Machine-learning estimates for possibly hypothetical materials:

formula  space group  case  method  E$_{surf}$ [J/m2]
Ga$_7$InN$_8$  Cm  (31$\bar{2}$) facet  ML-r2SCAN+rVV10  2.0
C$_4$ScZr$_3$  P$\bar{3}$m1  (10$\bar{1}$0) facet  ML-DFT-r2SCAN  2.3
Pd$_2$S$_3$  Pmmn  (001) facet  ML-r2SCAN+rVV10  0.2
AgNb2S4  P3m1  (0001) surface  ML-DFT-r2SCAN  0.3
H$_2$Si$_4$C$_4$O  R$\bar{3}$m  (0001) facet  ML-DFT-r2SCAN  0.1
AlTe$_2$Tl  I$\bar{4}$2d  (110) facet  ML-r2SCAN+rVV10  0.4
Mg6Ag3Ge  P21/m  (001) surface  ML-DFT-r2SCAN  0.8
Mn$_8$ScZr$_3$  Cm  (10$\bar{1}$) facet  ML-DFT-r2SCAN  1.9
AuIn$_2$  Cmmm  (131) facet  ML-DFT-r2SCAN  0.6
HfPtAg  P4/nmm  (102) surface  ML-DFT-PBEsol  1.8
TcOsSi4  P-6m2  (10-11) surface  ML-DFT-r2SCAN  1.9
Ta2HfC3  Immm  (103) surface  ML-DFT-r2SCAN  1.8
TaV5N4  C2/m  (11-2) surface  ML-DFT-r2SCAN  1.8
NaLa2SbO6  P21/c  (011) surface  ML-DFT-r2SCAN  1.1
Br$_4$In$_3$K  R3m  (40$\bar{4}$1) facet  ML-r2SCAN+rVV10  0.2
Ca$_2$PbSSe$_3$Sr  P4/mmm  (201) facet  ML-r2SCAN+rVV10  0.6
Ir$_2$La$_2$MgO$_{12}$Sr$_2$  R$\bar{3}$  (10$\bar{1}$4) facet  ML-DFT-r2SCAN  1.1
Eu$_2$Se$_4$V  C2/m  (100) facet  ML-DFT-r2SCAN  0.5
Mg$_5$Pd$_4$Zn  P4/mmm  (111) facet  ML-DFT-r2SCAN  1.2
F$_{12}$In$_3$KTl$_2$  P2$_1$/c  (001) facet  ML-r2SCAN+rVV10  0.4
AgAsPd$_5$  P4/mmm  (110) facet  ML-DFT-r2SCAN  1.4
Fe$_8$K$_5$S$_{10}$  I4/m  (231) facet  ML-DFT-r2SCAN  0.4
Ga$_2$S$_5$Tl$_4$  P31m  (20$\bar{2}$1) facet  ML-r2SCAN+rVV10  0.4
Ba$_3$O$_{12}$SrZr$_4$  I4mm  (211) facet  ML-DFT-r2SCAN  1.3
Ca4SiTe2  Cmcm  (011) surface  ML-DFT-r2SCAN  0.5
BeC$_2$V  R$\bar{3}$m  (0001) facet  ML-DFT-r2SCAN  1.1
P$_2$O$_5$ (phosphorus(V) oxide)  P321  (0001) facet  ML-DFT-r2SCAN  0.7
GeSnYb  Pbca  (012) facet  ML-DFT-r2SCAN  0.7
Rb3Ga3Te2S4  C2/c  (33-1) surface  ML-DFT-r2SCAN  0.2
BiO(NO3)  P-1  (001) surface  ML-DFT-r2SCAN  0.2
CoGaS$_5$Ta  P1  (001) facet  ML-r2SCAN+rVV10  0.2
IrLa$_2$NPt$_2$Th$_4$  R$\bar{3}$m  (01$\bar{1}$8) facet  ML-DFT-r2SCAN  1.0